1. RhPt2 (space group Cmcm): ML-DFT (r2SCAN) absorptive part ε_2 of the complex permittivity for 633 nm light 27
2. FrEuSb (space group P4/nmm): ML-r2SCAN+rVV10 shifted to the HSE06 gap photon energy hν at the 10 per micron onset of direct absorption 1.8 eV
3. MoVGe (space group P-62m): ML-DFT (r2SCAN) transverse contraction ratio 0.29
4. Ta4Rh5Sb5 (space group I-4), at 300 K: ML-DFT (r2SCAN) κ_L 12 W/m·K